Formula; Space group; System; Method; Remark; Result
Ba2CuO3; Immm; migration of the Ba vacancy, ion charge: 2, path: the easiest; ML-HSE06 on a learned potential's paths; -; migration energy barrier 1.39 eV
SrGe on 6H-SiC(000-1); -; -; ML-r2SCAN with HSE06 band edges; this method failed a lab check; electron barrier height 2.28 eV
CsTa(VO4)2; C2/m; -; ML-r2SCAN; -; effective mass of electrons 1.29 m₀
NaCl(110) on a Zr3GeO8(101) substrate; -; -; ML-r2SCAN+rVV10 with HSE06 band edges; -; valence band step from Zr3GeO8 to NaCl -0.34 eV
Sr0.6Ge0.4O1.02N0.25–GaN interface; -; -; ML-r2SCAN with hybrid band edges; "a learned potential made the glass; this method failed a lab check"; conduction band offset (Sr0.6Ge0.4O1.02N0.25 relative to GaN) 1.08 eV
Hg2GeTe4; I-42m; (1 0 1) facet; ML-r2SCAN+rVV10; -; VBM depth below vacuum 5.24 eV
Ta2Au9Ni; P4/mmm; -; ML-r2SCAN; -; modulus of rigidity (G) 30.5 GPa
BaMg2WN4; Pmn21; -; ML-r2SCAN; -; compression modulus 101 GPa
Ti0.8Al0.2O1.9–1L-WSe2 interface; -; -; ML-r2SCAN with hybrid band edges; "a learned potential made the glass; this method failed a lab check"; conduction band offset (Ti0.8Al0.2O1.9 relative to WSe2) -0.22 eV
amorphous Si54Ag8Se22Ga16; -; -; ML-r2SCAN+rVV10; a learned potential made the glass; mass density 4.26 g cm⁻³
Ca2Ni2Zn; R-3m; -; ML-r2SCAN; -; estimated energy gap 0.00 eV
Li5Ca3GeN5; P1; (0 1 0) facet, from the bulk band edges; ML-r2SCAN; -; VBM depth below vacuum 3.01 eV
Be7Zn12InO32; P1; -; ML-r2SCAN+U; -; compression modulus 136 GPa
Sc3Co2Sn3; Cmcm; diffusion of interstitial Sc, path: the easiest; ML-r2SCAN on a learned potential's paths; -; migration energy barrier 0.73 eV
SiGe (81.25% Ge)/In0.5Al0.3125Ga0.1875As interface, pseudomorphic on InP(001); -; -; ML-HSE06 + spin-orbit coupling; this method failed a lab check; valence band step from In0.5Al0.3125Ga0.1875As to Si0.1875Ge0.8125 0.72 eV
GeC; P213; -; ML-r2SCAN; -; ΔEf 0.26 eV/atom
Zn2CuTe3P3S; C2/m; -; ML-r2SCAN; -; hole effective mass 0.43 m₀
Li3PS4; I-42m; -; ML-HSE06; -; estimated energy gap 3.87 eV
InGaAs (37.5% In)/InP interface, pseudomorphic on GaSb(110); -; -; ML-HSE06 + spin-orbit coupling; this method failed a lab check; valence band step from InP to In0.375Ga0.625As 0.44 eV
Sc3Rh2Sn; P4/mmm; (1 0 1) facet; ML-r2SCAN; -; WF 3.61 eV
SrF2(110) on a cubic CdSe(110) substrate; -; -; ML-r2SCAN+rVV10 with HSE06 band edges; -; valence band step from CdSe to SrF2 -4.00 eV
BaGeV2O8; P-3; -; ML-r2SCAN; -; effective mass of electrons 4.6 m₀
K2Zn4Ag5PtF19; C2/m; -; ML-r2SCAN; -; effective mass of electrons 1.10 m₀
Hf3Rh2CuAl3; P-62m; -; ML-r2SCAN; -; Drude plasma frequency 3.41 eV